C2 La1 Ta1 in R-3m, (10-14)-oriented surface; ML-DFT-r2SCAN; H<sub>2</sub>O adsorption energy using the regularized-restored SCAN (r²SCAN) functional -0.70 eV
amorphous Ge<sub>38</sub>Se<sub>19</sub>S<sub>43</sub> (at.%); ML-r2SCAN+rVV10 (remark: a learned potential made the glass); Young's modulus (Y) 21.7 GPa